# Estimates from a network trained on simulations for materials that may not exist

With ML-r²SCAN, we obtain for MgTa₂Sn₂Ge₆Pd₇ [P4mm] a predicted band gap of 0.00 eV. Calculations on potassium hexabromostannate(IV) [Cmc2₁] with ML-r2SCAN+rVV10 yield a predicted band gap of 1.86 eV. With ML-r²SCAN, we obtain for Ti₂Ir₂Sr₃BaO₁₂ [R3m] a predicted band gap of 0.00 eV. With ML-r²SCAN, we obtain for intermetallic Cu₃Ir [P2₁/m] a predicted band gap of 0.00 eV. Calculations on Al₆BaGe₆Te₁₅S₉ [Aea2] with ML-r2SCAN+D4 yield a predicted band gap of 1.02 eV. Calculations on palladous bromide [C2/c] with ML-r2SCAN+rVV10 yield a predicted band gap of 0.95 eV. With ML-r2SCAN+U, we obtain for Co2FeOsO6 [C2/c] a predicted band gap of 0.51 eV. With ML-r2SCAN+U, we obtain for vanadium molybdenum oxide (V₃MoO₆) [I4₁/amd] a predicted band gap of 0.50 eV.